Estimated by a model fitted to DFT

F-43m ZnS(110) on P21/c Sr2B2O5(100) by ML-r2SCAN+rVV10 => work of separation 0.68 J/m²
Fm-3m TiC(100) on Fm-3m NdTe(100) by ML-r2SCAN+rVV10 => work of separation 1.4 J/m²
TiAl(101) coating on PbWO<sub>4</sub>(101) (scheelite type) by ML-r2SCAN+rVV10 (remark: this method failed a lab check: a work of adhesion's change between two substrates) => work of separation 0.93 J/m²
R-3m Ca2Pt3O8(0001) on P2/c InNbO4(010) by ML-r2SCAN+rVV10 => work of separation 0.83 J/m²
R-3m B6P(0001) on Pnma SrZnO2(001) by ML-r2SCAN+rVV10 => work of separation 2.93 J/m²
P63/mmc Re(0001) on I41/amd Zr9S2(101) by ML-r2SCAN+rVV10 => work of separation 4.05 J/m²
hexagonal Ti(10-11)/L10 MnPt(001) stack by ML-r2SCAN+rVV10 => work of separation 4.77 J/m²
C15 LuIr<sub>2</sub>(111)/α-B<sub>6</sub>O(0001) stack by ML-r2SCAN+rVV10 (remark: this method failed a lab check: work of separation) => work of separation 4.81 J/m²
tetragonal MgF<sub>2</sub>(100)/trigonal BaSb<sub>2</sub>O<sub>6</sub>(11-20) stack by ML-r2SCAN+rVV10 => work of separation 0.85 J/m²
β′-NbRu(110)/SiO<sub>2</sub>(101) (P4<sub>1</sub>2<sub>1</sub>2) stack by ML-r2SCAN+rVV10 (remark: this method failed a lab check: work of separation) => work of separation 2.93 J/m²
perovskite Ti<sub>3</sub>AlC(100)/tetragonal Sr<sub>2</sub>Nb<sub>5</sub>O<sub>9</sub>(001) stack by ML-r2SCAN+rVV10 => work of separation 3.53 J/m²
tetragonal Zr<sub>2</sub>Ni(211)/trigonal La<sub>2</sub>O<sub>2</sub>S(0001) stack by ML-r2SCAN+rVV10 (remark: this method failed a lab check: work of separation) => work of separation 1.85 J/m²
Pm-3m ScPd3(100) on Pnma PtGe(001) by ML-r2SCAN+rVV10 => work of separation 3.07 J/m²
fcc Au(100)/fcc Al(100) stack by ML-r2SCAN+rVV10 => work of separation 3 J/m²
Y(0001) coating on Ti-terminated Ti<sub>2</sub>GaC(0001) (211 MAX type) by ML-r2SCAN+rVV10 (remark: this method has passed no lab check, and failed one on pairs that react) => work of separation 3.02 J/m²
tetragonal CoPt(100)/hexagonal GaN(10-10) stack by ML-r2SCAN+rVV10 (remark: this method failed a lab check: work of separation) => work of separation 2.12 J/m²
rock-salt LaBi(100)/cubic Rb2PtCl6(100) interface by ML-r2SCAN+rVV10 (remark: this method failed a lab check: work of separation) => work of separation 0.35 J/m²
tetragonal HfO<sub>2</sub>(100)/rhombohedral RbErO<sub>2</sub>(10-14) stack by ML-r2SCAN+rVV10 => work of separation 1.64 J/m²
cubic La(111)/bcc Nb(111) stack by ML-r2SCAN+rVV10 => work of separation 2.82 J/m²
Pm-3m KMgH3(110) on Pca21 CoAsS(120) by ML-r2SCAN+rVV10 => work of separation 1.09 J/m²
tetragonal Ti<sub>5</sub>Si<sub>4</sub>(101)/cubic antiperovskite Ca<sub>3</sub>PN(110) stack by ML-r2SCAN+rVV10 (remark: this method failed a lab check: work of separation) => work of separation 1.7 J/m²
hcp Os(10-11)/cubic Cu<sub>3</sub>Au(100) stack by ML-r2SCAN+rVV10 => work of separation 4.9 J/m²
δ-Ni<sub>2</sub>Si(001)/hexagonal K<sub>3</sub>Bi(0001) stack by ML-r2SCAN+rVV10 (remark: this method failed a lab check: work of separation) => work of separation 0.99 J/m²
fcc Au(110)/cubic KCl(110) stack by ML-r2SCAN+rVV10 (remark: this method failed a lab check: work of separation) => work of separation 0.49 J/m²